Predictions of a model fitted to DFT (not simulated directly).

ML-r2SCAN+rVV10 run on Ir(001) deposited on andalusite-type Al2SiO5(101) (remark: this method failed a lab check) finished: work of separation = 1.13 J m-2
ML-HSE06 hybrid DFT run on Rb2SrSnO4 in I-42m finished: estimated bandgap energy = 4.13 eV
ML-r2SCAN+rVV10 with HSE06 band edges run on CoAl(110) on SiO2(101) (α-cristobalite structure) finished: φBn = 3.92 eV
ML-r2SCAN meta-GGA run on bcc niobium metal, dilute-limit Sc incorporation finished: impurity solution energy relative to its pure element = 0.56 eV
ML-r2SCAN meta-GGA run on Mo2SeB2(100) slab in P4/mbm, no. 127 finished: C adsorption energy (r2SCAN) = 2.57 eV
ML-r2SCAN meta-GGA run on Si2Ag4HgS7 in P3m1, no. 156 (remark: without LO-TO splitting) finished: top zone-centre optical mode = 590 cm⁻¹
ML-r2SCAN meta-GGA run on amorphous SiO2/HfO2 with a mixed-oxide dipole layer (50% Pb, 50% Sc, 3.6×10¹⁴ cations/cm²) (remark: a learned potential made the glass; this method failed a lab check; the HfO2 is largely crystalline) finished: Vth change = -0.571 V
ML-r2SCAN+rVV10 run on kappa-Mo4Hf9B finished: formation energy = -0.20 eV/atom
ML-r2SCAN meta-GGA run on bcc molybdenum, dilute-limit Al incorporation finished: impurity solution energy relative to its pure element = -0.65 eV
ML-r2SCAN+rVV10 run on B-Sb-Sn glass (43 at.% Sb and 8 at.% Sn, balance B) (remark: a learned potential made the glass) finished: dens. = 5.51 g cm⁻³
ML-r2SCAN+rVV10 run on TaSe3 homobilayer (remark: this method failed a lab check) finished: work of separation = 0.381 J m-2
ML-r2SCAN meta-GGA run on GaCa2Ba in Cmcm, no. 63 finished: bulk modulus B = 20.0 GPa
ML-HSE06 + SOC run on interface of In0.125Al0.625Ga0.25As0.5Sb0.5 with GaSb0.3125As0.6875, coherently strained to (001)-oriented InAs0.5P0.5 (remark: this method failed a lab check) finished: valence band offset (In0.125Al0.625Ga0.25As0.5Sb0.5 relative to GaAs0.6875Sb0.3125) = -0.32 eV
ML-HSE06 hybrid DFT run on BeCsGeS3 in P2_1/m, no. 11 finished: estimated bandgap energy = 2.07 eV
ML-r2SCAN meta-GGA run on Gd2Sc3Ir2 in C2/m finished: free-carrier plasma frequency = 2.23 eV
ML-HSE06 + SOC run on interface of Ga0.8125Al0.1875As with Ga0.125In0.875P, coherently strained to (110)-oriented Al0.8125Ga0.1875As (remark: this method failed a lab check) finished: valence band offset (Al0.1875Ga0.8125As relative to In0.875Ga0.125P) = 0.17 eV
ML-r2SCAN meta-GGA run on SiSrON glass (27 at.% Si, 11.6 at.% Sr, 52.8 at.% O and 8.6 at.% N) (remark: a learned potential made the glass) finished: formation energy per atom (ΔEf) = -2.76 eV/atom
ML-r2SCAN+rVV10 run on GaVO4 in I41md, (100) surface finished: ionization potential (IP) = 7.61 eV
an ML model of a dielectric-dependent hybrid + SOC run on NaNbO3/Ca0.5Pb0.5HfO3 on SrTiO3(001) (remark: this method failed a lab check) finished: valence band offset (NaNbO3 relative to Ca0.5Pb0.5HfO3) = -1.27 eV
ML-r2SCAN meta-GGA run on amorphous Pb53Hf47 oxynitride with 50% N (remark: a learned potential made the glass) finished: low-frequency dielectric constant = 25.0
ML-r2SCAN+rVV10 run on As3P3S8 in Pbca, no. 61 finished: bulk modulus B = 14.9 GPa
an ML model of a dielectric-dependent hybrid + SOC run on interface of β-Al0.75In0.5Ga0.75O3 with β-Ga0.5Al1.5O3, coherently strained to (010)-oriented β-Al0.25In0.5Ga1.25O3 (remark: this method failed a lab check) finished: valence band offset (β-Al0.75In0.5Ga0.75O3 relative to β-Al1.5Ga0.5O3) = 0.15 eV
ML-r2SCAN+rVV10 run on ScRhTe4 in C2/m, no. 12 finished: free-carrier plasma frequency = 3.05 eV
ML-r2SCAN+rVV10 with HSE06 band edges run on monolayer GaS on TaN(100) (remark: this method failed a lab check) finished: φBn = 0.68 eV